{"formula": "monolayer SnO on HfTe2", "xc": "ML-r2SCAN+rVV10", "unrelaxed work of separation [J/m²]": 0.2}
{"formula": "NiC4O4·6H2O", "sg": "P21/c", "case": "at 300 K", "xc": "ML-r2SCAN+U", "isotopically pure lattice thermal conductivity [W/(m K)]": 1.9}
{"formula": "In0.0625Al0.0625Ga0.875N/GaN interface on a (0001) ZnO substrate", "xc": "ML-HSE06+SOC", "remark": "this method failed a lab check", "electron barrier from the first layer into the second [eV]": 0.1}
{"formula": "amorphous Hf0.7Lu0.3O1.13N0.48 on monolayer MoS2", "xc": "ML-r2SCAN with hybrid band edges", "remark": "a learned potential made the glass; this method failed a lab check", "electron barrier [eV]": 2.3}
{"formula": "CaMgSi2Te2O12", "sg": "P6322, hexagonal", "xc": "ML-r²SCAN", "hole mass [m_e]": 6}
{"formula": "TaS2 contact on ZnTe(001)", "xc": "ML-r2SCAN with HSE06 band edges", "remark": "this method failed a lab check", "electron barrier [eV]": 1.6}
{"formula": "a-Se-Sc-As (13 at.% Sc and 9 at.% As, balance Se)", "xc": "ML-r2SCAN+rVV10", "remark": "a learned potential made the glass", "formation energy [eV/atom]": -0.3}
{"formula": "Mn4Rh3Pt (10-17)", "sg": "R-3m, rhombohedral", "xc": "ML-r²SCAN", "surface energy [J/m²]": 2.1}
{"formula": "KTh2(PO4)3 (potassium thorium phosphate)", "sg": "P213, cubic", "case": "Th self-interstitial (Th_i), in the growth that favours it most", "xc": "ML-r2SCAN with HSE06 band edges", "remark": "further charges may be stable", "formation energy with Fermi level in mid gap [eV]": 2.9}
{"formula": "HgCd8Be7O16", "sg": "I-4", "xc": "ML-r2SCAN+rVV10", "shear modulus [GPa]": 48}
{"formula": "PbZrO3/Sr0.5Pb0.5SnO3 on PbSnO3(001)", "xc": "an ML model of a dielectric-dependent hybrid+SOC", "remark": "this method failed a lab check", "electron barrier from the first layer into the second [eV]": -0.6}
{"formula": "AgCo2Br6", "sg": "P-1, triclinic", "xc": "ML-r2SCAN+U", "remark": "without LO-TO splitting", "top optical phonon [cm⁻¹]": 235}
{"formula": "Ca2BiTe4P", "sg": "C2/c", "xc": "ML-r2SCAN+rVV10", "predicted band gap [eV]": 0.8}
{"formula": "BiLuO3/SrSnO3 interface on a (001) BaTiO3 substrate", "xc": "an ML model of a dielectric-dependent hybrid+SOC", "remark": "this method failed a lab check", "electron barrier from the first layer into the second [eV]": -1.0}
{"formula": "β-Al0.25In0.25Ga1.5O3/β-(AlxGa1−x)2O3 (x = 0.375) interface on a (001) β-Al1.25Ga0.75O3 substrate", "xc": "an ML model of a dielectric-dependent hybrid+SOC", "remark": "this method failed a lab check", "hole barrier from the first layer into the second [eV]": 0.1}
{"formula": "Sr8AuP5", "sg": "I-4, tetragonal", "xc": "ML-HSE", "electronic permittivity": 8}